| Formula | Symmetry | Functional | G-modulus [GPa] |
|---|---|---|---|
| monoclinic Li3Cu2Al5S10 | P2_1 | ML-DFT (r2SCAN) | 28.0 |
| rhombohedral Na4MgZr3N6 | R-3m | ML-DFT (r2SCAN) | 68 |
| trigonal KTh2Te2Se | P-3m1 | ML-DFT (r2SCAN) | 20.8 |
| CsBe2SiBiS6 | C2/c | ML-DFT (r2SCAN) | 17.0 |